Estimates for ideal, clean interfaces

surrogate r²SCAN+rVV10 predicts that ZrW2 (111) (Fd-3m) covered by Pt2Si3 (0001) (P63/mmc) has a work per unit area to separate the interface into two free surfaces of 4.5 J m⁻².
surrogate r²SCAN+rVV10 predicts that ZrCl2 (0001) (R3m) covered by Zr5Ge3 (0001) (P63/mcm) (remark: this method failed a lab check: work of separation) has a work per unit area to separate the interface into two free surfaces of 0.6 J m⁻².
surrogate r²SCAN+rVV10 predicts that LaCd (110) (Pm-3m) covered by Zr2Si (001) (I4/mcm) has a work per unit area to separate the interface into two free surfaces of 2.4 J m⁻².
surrogate r²SCAN+rVV10 gives Ni(001) on LiGaO2(100) (β-NaFeO2 structure) (remark: this method failed a lab check: a work of adhesion's change between two substrates) a reversible work per unit area to separate the interface into two free surfaces of 2.2 J m⁻².